# Surrogate-model predictions for known or invented materials

| Crystal | Space group | Theory | Absorption of a small sphere in water (400 to 700 nm) [μm²/μm³] |
|---|---|---|---|
| LaIrSn₃ | Pmn2₁, orthorhombic | ML-r2SCAN | 12.6 |
| PoSe | Fm-3m, cubic | ML-r2SCAN+rVV10 | 6.98 |
| Mg₃Ga₇Si₄ | C2/m, monoclinic | ML-r2SCAN | 7.31 |
| Sc₃IrGa₃ | P2/c, monoclinic | ML-r2SCAN | 16.6 |
| Ni21Sn5P10Pd14 | Pmn21 | ML-r2SCAN | 17.7 |
| HfIr₅Sb | Pm, monoclinic | ML-r2SCAN | 8.66 |
| Sc₂V₆Cr₆CoRh | Cm, monoclinic | ML-r2SCAN | 9.8 |
| TiCuP | P-62m | ML-r2SCAN | 14.1 |
| La₂₇Y₁₈Si₅Sn₁₀ | P3m1, trigonal | ML-r2SCAN | 17.3 |
| RhGeSb | C2, monoclinic | ML-r2SCAN+rVV10 | 8.77 |
| Rb₂Co₃₃CuSn₄ | Cmm2, orthorhombic | ML-r2SCAN | 16.4 |
| La₂Cu₄Al₃Sn | P-4m2, tetragonal | ML-r2SCAN | 19.7 |
| VIn | Pm-3m, cubic | ML-r2SCAN | 9.5 |
| ordered W₀.₅Mo₀.₅B₂ | Pmmn, orthorhombic | ML-r2SCAN | 11.4 |
| Ca₅Al₂Sb₅ | C2/m, monoclinic | ML-r2SCAN | 8.48 |
| Sn6P5S | C2/m | ML-r2SCAN | 8.25 |
| YSc2Pt3 | P4/mmm | ML-r2SCAN | 30.3 |
| Zn₅InCuAg₃ | P1, triclinic | ML-r2SCAN | 10.8 |
| SnMgAg | P-62m, hexagonal | ML-r2SCAN | 11.4 |
| La2MnGe3 | R3m | ML-r2SCAN | 14.0 |
| BaSr₂MgO | P4/mmm, tetragonal | ML-r2SCAN+rVV10 | 31.5 |
| ordered IrGa₀.₅In₁.₅ | C2/m, monoclinic | ML-r2SCAN | 14.4 |
| La₇MgSc₆Co₃ | P-3m1, trigonal | ML-r2SCAN | 16.2 |
| RuGa | R-3m, rhombohedral | ML-r2SCAN | 13.6 |
| La2HfGe9 | P4/mmm | ML-r2SCAN | 10.5 |
| Y4SiAsTe2 | P2/m | ML-r2SCAN+rVV10 | 12.4 |
| MgMn₄Se₆S₂ | I4/mmm, tetragonal | ML-r2SCAN+rVV10 | 18.7 |
| Ti₉Mn₆Sn₁₂Sb₂Mo₃ | R32, rhombohedral | ML-r2SCAN | 12.4 |
| Ir₂GaY | P4/mmm, tetragonal | ML-r2SCAN | 13.9 |
| Nb₃Rh₄Ga₂ | P-3m1, trigonal | ML-r2SCAN | 8.49 |
| La₂PbBi | Cmcm, orthorhombic | ML-r2SCAN+rVV10 | 12.7 |
| RbY₆Ni₆Rh₂ | Pmma, orthorhombic | ML-r2SCAN | 17.9 |